Surrogate-model predictions

ML-estimated r2SCAN run on silicon, Al on interstitial sites in the 0 charge state finished: kinetic barrier to long-range diffusion = 1.28 eV
ML-HSE06 run on rhombohedral LaAlO3, complex of Cl at an O site and Sr on the Al site (remark: shallow levels aren't counted) finished: (+1/0) level measured from the valence band maximum = 0.64 eV